Estimated by a model fitted to DFT

Q: What does ML-predicted r2SCAN+rVV10 give for P-6m2 TaN(10-11) on P-3m1 ZrSe2(0001) (remark: this method failed a lab check: work of separation)?
A: The work of interfacial separation is 1.8 J m⁻².

Q: What does ML-predicted r2SCAN+rVV10 give for TiCoSb(110) (F-43m) on top of CuGaO2(11-20) (R-3m)?
A: The work of interfacial separation is 1.63 J m⁻².

Task: estimate the ML-predicted r2SCAN+rVV10 result for Co(100) (Fm-3m) on top of Zr2Ni(110) (I4/mcm).
Answer: work of interfacial separation 4.31 J m⁻²

Q: What does ML-predicted r2SCAN+rVV10 give for NdPt2(110) (Fd-3m) on top of AuZn(110) (Pm-3m)?
A: The work of interfacial separation is 2.8 J m⁻².

Q: What does ML-predicted r2SCAN+rVV10 give for NiAl(110)/PtSi(011) (remark: this method has passed no lab check, and failed one on pairs that react)?
A: The work of separation (WoS) is 2.44 J m⁻².

Task: estimate the ML-predicted r2SCAN+rVV10 result for P6422 TaSi2(0001) on R-3m RbTbSe2(0001) (remark: this method failed a lab check: work of separation).
Answer: work of interfacial separation 0.38 J m⁻²

Q: What does ML-predicted r2SCAN+rVV10 give for Ti2O3(11-20) (R-3c) on top of SnSe2(0001) (P-3m1) (remark: this method failed a lab check: work of separation)?
A: The work of interfacial separation is 0.95 J m⁻².

Task: estimate the ML-predicted r2SCAN+rVV10 result for Fm-3m Co2FeAl(100) on Pm-3m Cu3Au(110).
Answer: work of interfacial separation 3.34 J m⁻²

Q: What does ML-predicted r2SCAN+rVV10 give for Al(100) (Fm-3m) on top of SmRh(100) (Pm-3m)?
A: The work of interfacial separation is 4.19 J m⁻².

Q: What does ML-predicted r2SCAN+rVV10 give for Ni3S2(01-12) (R32) on top of LaMg(100) (Pm-3m)?
A: The work of interfacial separation is 3.36 J m⁻².

Q: What does ML-predicted r2SCAN+rVV10 give for Pm-3m Cu3Au(110) on Pca21 HfO2(210) (remark: this method failed a lab check: work of separation)?
A: The work of interfacial separation is 1.35 J m⁻².

Task: estimate the ML-predicted r2SCAN+rVV10 result for Fe(111) (Im-3m) on top of Mo3Ga(100) (Pm-3n).
Answer: work of interfacial separation 4.67 J m⁻²

Q: What does ML-predicted r2SCAN+rVV10 give for W2B(211) (I4/mcm) on top of BaSnO3(100) (Pm-3m) (remark: this method failed a lab check: work of separation)?
A: The work of interfacial separation is 2.57 J m⁻².

Task: estimate the ML-predicted r2SCAN+rVV10 result for Tl(0001)/YTaO4(−111) (remark: this method failed a lab check: a work of adhesion's change between two substrates).
Answer: work of separation (WoS) 0.44 J m⁻²

Task: estimate the ML-predicted r2SCAN+rVV10 result for SmRh(110) (Pm-3m) on top of LaMg2(110) (Fd-3m).
Answer: work of interfacial separation 2.3 J m⁻²

Task: estimate the ML-predicted r2SCAN+rVV10 result for CoGe2(110) (Cmce) on top of SrZrO3(010) (Pnma) (remark: this method failed a lab check: work of separation).
Answer: work of interfacial separation 1.47 J m⁻²

Q: What does ML-predicted r2SCAN+rVV10 give for VN(100) (Fm-3m) on top of HgIn(10-14) (R-3m)?
A: The work of interfacial separation is 1 J m⁻².

Q: What does ML-predicted r2SCAN+rVV10 give for ZrIr3(100) (Pm-3m) on top of CdSe(100) (F-43m) (remark: this method failed a lab check: work of separation)?
A: The work of interfacial separation is 2.6 J m⁻².

Q: What does ML-predicted r2SCAN+rVV10 give for HfSiO4(100) (I4_1/amd) on top of BaZnO2(10-10) (P3_121)?
A: The work of interfacial separation is 1.8 J m⁻².

Task: estimate the ML-predicted r2SCAN+rVV10 result for MoP(10-11) (P-6m2) on top of Ar(110) (Fm-3m) (remark: this method failed a lab check: work of separation).
Answer: work of interfacial separation 0.25 J m⁻²

Task: estimate the ML-predicted r2SCAN+rVV10 result for Pm-3m FeRh(111) on Fm-3m LiI(100) (remark: this method failed a lab check: work of separation).
Answer: work of interfacial separation 0.76 J m⁻²

Q: What does ML-predicted r2SCAN+rVV10 give for CaZrO3(100) (Pnma) on top of SrZrO3(001) (Pnma)?
A: The work of interfacial separation is 2.9 J m⁻².

Task: estimate the ML-predicted r2SCAN+rVV10 result for PdTe(0001) (P6_3/mmc) on top of LuMg(100) (Pm-3m).
Answer: work of interfacial separation 3.9 J m⁻²

Q: What does ML-predicted r2SCAN+rVV10 give for Zr3Al3C5(0001) (P6_3/mmc) on top of Ni3Se2(11-20) (R32)?
A: The work of interfacial separation is 3.39 J m⁻².

Task: estimate the ML-predicted r2SCAN+rVV10 result for CoGa(111) (Pm-3m) on top of Cr(110) (Im-3m).
Answer: work of interfacial separation 4.51 J m⁻²

Task: estimate the ML-predicted r2SCAN+rVV10 result for ZnTe(110) (F-43m) on top of CuAlTe2(110) (I-42d).
Answer: work of interfacial separation 0.95 J m⁻²

Q: What does ML-predicted r2SCAN+rVV10 give for Ta5Si3(110) (I4/mcm) on top of InAs(110) (F-43m) (remark: this method failed a lab check: work of separation)?
A: The work of interfacial separation is 2.39 J m⁻².

Task: estimate the ML-predicted r2SCAN+rVV10 result for LaRh2(110) (Fd-3m) on top of Hf5Te4(100) (I4/m).
Answer: work of interfacial separation 2.03 J m⁻²

Q: What does ML-predicted r2SCAN+rVV10 give for BaAg2(011) (Imma) on top of Zr5Te6(10-11) (P-3m1)?
A: The work of interfacial separation is 0.82 J m⁻².

Task: estimate the ML-predicted r2SCAN+rVV10 result for Ru(0001) (P6_3/mmc) on top of Ga2AsP(001) (P-4m2) [zincblende (100)] (remark: this method failed a lab check: work of separation).
Answer: work of interfacial separation 2.7 J m⁻²

Task: estimate the ML-predicted r2SCAN+rVV10 result for Pm-3n Mo3Si(110) on R-3m RbDyO2(10-14) (remark: this method failed a lab check: work of separation).
Answer: work of interfacial separation 1.79 J m⁻²

Task: estimate the ML-predicted r2SCAN+rVV10 result for Ga(111) (Cmce) on top of RuAl(110) (Pm-3m).
Answer: work of interfacial separation 3.54 J m⁻²